Approximate values from a learned model (not simulated directly).

amorphous Hf68Al28Sr4 oxynitride with 29% N | ML-r2SCAN meta-GGA (remark: a learned potential made the glass) | static dielectric constant ε_0: 18
amorphous Si0.44Hf0.29Ta0.27O2.135 | ML-r2SCAN meta-GGA (remark: a learned potential made the glass) | static dielectric constant ε_0: 9
amorphous Zn0.55Ga0.27Sn0.18O1.315 | ML-r2SCAN meta-GGA (remark: a learned potential made the glass) | static dielectric constant ε_0: 13
amorphous H23Zr77 (density 2.580 g/cm³) | ML-r2SCAN meta-GGA (remark: a learned potential made the glass) | static dielectric constant ε_0: 17
amorphous Al62Ti38 oxide | ML-r2SCAN meta-GGA (remark: a learned potential made the glass) | static dielectric constant ε_0: 15
amorphous B44Al28Pb15Ge13 oxide | ML-r2SCAN meta-GGA (remark: a learned potential made the glass) | static dielectric constant ε_0: 7.4
amorphous Si0.46La0.32W0.22OxNy (N/(N+O) = 0.35) | ML-r2SCAN meta-GGA (remark: a learned potential made the glass) | static dielectric constant ε_0: 14
amorphous Ti0.51Ge0.2Nb0.17Ta0.12O2.145 | ML-r2SCAN meta-GGA (remark: a learned potential made the glass) | static dielectric constant ε_0: 20
amorphous Si38Ge36Al26 oxide | ML-r2SCAN meta-GGA (remark: a learned potential made the glass) | static dielectric constant ε_0: 5.3
amorphous Ti42Hf36Zr22 oxide | ML-r2SCAN meta-GGA (remark: a learned potential made the glass) | static dielectric constant ε_0: 24
amorphous Ge0.76In0.15Li0.09O1.79 | ML-r2SCAN meta-GGA (remark: a learned potential made the glass) | static dielectric constant ε_0: 8
amorphous In75Mg18Sn7 oxide | ML-r2SCAN meta-GGA (remark: a learned potential made the glass) | static dielectric constant ε_0: 15
amorphous Al40K33Si16Sr11 oxide | ML-r2SCAN meta-GGA (remark: a learned potential made the glass) | static dielectric constant ε_0: 8
amorphous Ga0.45Zn0.23Sn0.18Mg0.14O1.405 | ML-r2SCAN meta-GGA (remark: a learned potential made the glass) | static dielectric constant ε_0: 12
amorphous Al0.69Hf0.31OxNy (N/(N+O) = 0.17) | ML-r2SCAN meta-GGA (remark: a learned potential made the glass) | static dielectric constant ε_0: 13
amorphous Hf0.57Ti0.22Sr0.21O1.79 | ML-r2SCAN meta-GGA (remark: a learned potential made the glass) | static dielectric constant ε_0: 18